compound  space group  system  theory  result
MoO2(010) (P2_1/c)/Al(111) (Fm-3m) interface  -  -  ML-r²SCAN+rVV10  contact potential V_c 2.01 eV
triclinic MnMgBiS6  P-1, no. 2  -  ML-r²SCAN shifted to the HSE06 gap  direct absorption coefficient at 589 nm 23.8 per μm
K2ZnF6  Fm-3m  -  ML-r²SCAN+U  predicted volume deformation potential of the minimum direct band gap 0.66 eV
Ag6SnAu3Br6F10  R-3c  -  ML-r²SCAN  bare intraband plasma frequency ħω_p 1.20 eV
orthorhombic In3YN4  Cmc2_1, no. 36  -  ML-HSE06  predicted band gap including spin-orbit coupling 1.50 eV
Mn4Al4I3Cl17  P-1  -  ML-r²SCAN+U+rVV10 shifted to the HSE06 gap  optical absorption edge at 1 μm⁻¹ (direct transitions only) 4.59 eV
tetragonal In3Zn6BaGe5  I4/mmm, no. 139  -  ML-r²SCAN  reflectivity for light of wavelength 450 nm 69.5 %
HfO2(110) (Pca2_1)/ZnSnF6(01-12) (R-3) heterojunction  -  -  ML-r²SCAN+rVV10 with HSE06 band edges  conduction band offset of the film with respect to the substrate 2.66 eV
tetragonal AuHf2NaN  P4/mmm, no. 123  -  ML-r²SCAN  interband contribution to ε_2 at 1 eV 17.1
tetragonal Ga3RuCa2  P4/mbm, no. 127  -  ML-r²SCAN  volume-normalised absorption cross-section of a small spherical particle in water over 400–700 nm 16.9 μm²/μm³
hexagonal MgLaAsO  P6_3mc, no. 186  -  ML-HSE06  predicted minimum direct energy gap 2.54 eV
orthorhombic Ag2Mg9Y3  Immm, no. 71  -  ML-r²SCAN  bare intraband plasma frequency ħω_p 3.61 eV
orthorhombic In3Pd2Sc  Cmcm, no. 63  -  ML-r²SCAN  elastic stiffness constant C66 40.2 GPa
orthorhombic ScYO3  Ibca, no. 73  As_i defect  ML-r²SCAN, against HSE06's band edges  energy separation between the deepest defect level and the nearest band edge 2.69 eV
tetragonal Au2WY3  P4/mmm, no. 123  -  ML-r²SCAN  reflectance trough wavelength 464 nm
BaY3Ag3Te2Se9  P21  at 300 K  ML-r²SCAN+rVV10  Λ_median of heat-carrying phonons 8.0 nm
Sc4MgCu2Ag  R-3m  -  ML-r²SCAN  spin polarization of the current 0 %
hexagonal La3TeO9Ga  P6_3, no. 173  -  ML-HSE06  α_e 23.8 Å³ per formula unit
EuAg2Zn3  Cmcm  -  ML-r²SCAN  resistivity–mean free path product (ρλ) 18.7 ×10⁻¹⁶ Ω m²
monoclinic Au4Bi3Si2  C2/m, no. 12  -  ML-r²SCAN  DOS at E_F 0.344 per eV per atom
monoclinic Cs2Ge2S5  C2/c, no. 15  -  ML-r²SCAN+rVV10  vibrational contribution to the free energy at 1000 K -428 meV/atom
rhombohedral Na3Rb2FrP2  R-3m, no. 166  -  ML-r²SCAN+rVV10 shifted to the HSE06 gap  optical absorption edge at 10 μm⁻¹ (direct transitions only) 2.14 eV
tetragonal SnGa2Pb  P4/mmm, no. 123  -  ML-r²SCAN  interband contribution to ε_2 at 1 eV 54.1
monoclinic Mo7K16O29  Pm, no. 6  -  ML-r²SCAN + spin-orbit coupling  conduction-band spin-splitting coefficient α 0.0520 eV Å